Machine-learning estimates for possibly hypothetical materials (not first-principles results).

When zinc-site barium (Ba_{Zn}) in zinc monoxide (F4̄3m) is calculated with ML-HSE (remark: further charges may be stable), the (+/0) CTL above the VBM is 0.24 eV. We ran ML-r²SCAN on ErSb/InGaP₂ (001) and found that its interface energy E_int is 0.02 J/m^2. When a-SiO₂/(Sc,P)O_x/a-HfO₂ (Sc:P = 50:50 in the interlayer) is calculated with ML-r²SCAN (remark: a learned potential made the glass; this method failed a lab check; the HfO2 is largely crystalline), the threshold-voltage change (ΔV_TH) is -0.272 V. We ran ML-r²SCAN on La₆MgTi₂CoRh₄ (P1) and found that its bulk elastic modulus is 60 GPa. When TaNb₃Se₂ (C2/m) is calculated with ML-r²SCAN, the shear modulus of elasticity is 58 GPa. We ran ML-r2SCAN+rVV10 on C₇H₁₁NO₄Se (P1̄) and found that its shear modulus of elasticity is 7.3 GPa. When Si₀.₈₂Sr₀.₁₈O₁.₈₂ glass is calculated with ML-r²SCAN (remark: a learned potential made the glass), the energy of formation is -2.99 eV per atom. We ran ML-r²SCAN on Sr₃Cu₂O₄ (C2/m) and found that its formation energy from the elements is -2.12 eV per atom. We ran ML-r2SCAN with HSE06's shift on amorphous Ge5Se86S9 (remark: a learned potential made the glass; this method failed a lab check) and found that its predicted optical band gap (Tauc) is 1.55 eV. When a two-layer BaAsTe₃ slab is calculated with ML-r2SCAN+rVV10 (remark: this method failed a lab check), the work of adhesion (W_ad) is 0.326 J/m^2. When monolayer MoSSe (Se side down) on Ti3C2Cl2 is calculated with ML-r2SCAN+rVV10 with HSE06 band edges (remark: this method failed a lab check), the n-type barrier height is 1.00 eV. When Al₃Mo in contact with amorphous SiO₂ is calculated with ML-r²SCAN (remark: a learned potential made the glass), the unrelaxed W_ad is 0.62 J/m^2. We ran ML-RPBE on the Sc₃FeAu₂ (104) surface (P4/mmm) and found that its RPBE adsorption energy of OOH is 1.84 eV. We ran ML-r²SCAN on largely disordered FeCd in contact with amorphous Al₂O₃ (remark: a learned potential made the glass) and found that its unrelaxed W_ad is 0.83 J/m^2. When In₀.₃₆Ga₀.₃₄Sn₀.₃O₁.₆₅ glass is calculated with ML-r2SCAN+rVV10 (remark: a learned potential made the glass), the formation energy E_f is -1.84 eV per atom. When a hydrogen interstitial (Hᵢ) in In₆WO₁₂ (R3̄) (at the allowed chemical potentials that minimize its formation energy) is calculated with ML-r2SCAN with HSE06 band edges (remark: further charges may be stable), the formation energy with the Fermi level at midgap is -0.37 eV.